Within ML-DFT (r2SCAN), Ga₆Pd₃Tl₃V₁₀ [Pm-3m] is found to have a B0 of 106 GPa.